monoclinic As₂NaO₁₁Pa₃ [C2/c] by ML-r²SCAN+U → elastic modulus c66 36.4 GPa
monoclinic Ba₂In₃Pd [Cm] by ML-r2SCAN → elastic modulus c66 16.9 GPa
tetragonal Au₃BaInMg₂ [P4₂/mmc] by ML-r2SCAN → elastic modulus c66 21.6 GPa
BaSeO4 [Pmn21] by ML-r2SCAN → elastic modulus c66 19.4 GPa